Estimated by a model fitted to DFT

According to ML-predicted HSE06 hybrid DFT, interstitial Na neighboring interstitial Fe in alpha-quartz SiO2 (remark: shallow levels aren't counted) has a transition level above valence band (+1/-1) of 6.44 eV. At the estimated HSE06 hybrid DFT level, an Y substitutional on Si neighboring a Re substitutional on Si in ZrSiO4 (space group I41/amd) (remark: shallow levels aren't counted) shows a transition level above valence band (0/-1) of 4.57 eV. According to estimated HSE06 hybrid DFT, the As vacancy neighboring a Nb substitutional on Ga in CuAu-type GaInAs2 (ordered alloy structure) (remark: shallow levels aren't counted) has a transition level above valence band (+1/0) of 0.59 eV. According to surrogate HSE06 hybrid DFT, a Ca substitutional on Hf neighboring a Ca substitutional on Hf in monoclinic HfO2 (remark: shallow levels aren't counted) has a transition level above valence band (0/-1) of 1.07 eV. According to ML-predicted HSE06 hybrid DFT, F on S's site next to Re on W's site in 2H-WS2 (space group P63/mmc) (remark: shallow levels aren't counted) has a transition level above valence band (0/-1) of 1.45 eV. According to ML-predicted HSE06 hybrid DFT, a Sr substitutional on Ga neighboring a Sb substitutional on In in ZnGaInO4 (space group P2/m) (ordered alloy structure) (remark: shallow levels aren't counted) has a transition level above valence band (+2/+1) of 0.22 eV. According to ML-HSE06 hybrid DFT, a Te substitutional on Si neighboring a F substitutional on C in 4H-SiC (remark: shallow levels aren't counted) has a transition level above valence band (+2/+1) of 1.57 eV. At the ML-estimated HSE06 hybrid DFT level, interstitial C next to interstitial Li in C (space group Fd-3m) (remark: shallow levels aren't counted) shows a transition level above valence band (+1/0) of 2.15 eV.